Surrogate-model predictions

* tetragonal Hf2Si(001)/cubic NaBr(100) interface: ML-estimated r2SCAN+rVV10 (remark: this method failed a lab check: work of separation) work of separation W_sep 0.56 J/m²
* cubic La(100)/monoclinic BiVO4(11-1) interface: ML-estimated r2SCAN+rVV10 (remark: this method failed a lab check: work of separation) work of separation W_sep 2.84 J/m²
* orthorhombic CaNb2O4(100)/tetragonal AgAlSe2(101) interface: ML-estimated r2SCAN+rVV10 work of separation W_sep 1 J/m²
* P63/mcm Ti5Si3(0001) on P-3m1 ZrSe2(0001): ML-estimated r2SCAN+rVV10 (remark: this method failed a lab check: work of separation) work of separation W_sep 1.8 J/m²
* orthorhombic K2S3(110)/cubic GaSb(110) interface: ML-estimated r2SCAN+rVV10 work of separation W_sep 0.35 J/m²
* β-Co(100)/trigonal HfTe2(0001) interface: ML-estimated r2SCAN+rVV10 work of separation W_sep 1 J/m²
* orthorhombic CrB(010)/cubic MgRh2O4(110) interface: ML-estimated r2SCAN+rVV10 (remark: this method failed a lab check: work of separation) work of separation W_sep 3.75 J/m²
* Pmn21 Cu2ZnSiS4(010) on I4/mmm Cs2HgO2(001): ML-estimated r2SCAN+rVV10 work of separation W_sep 0.24 J/m²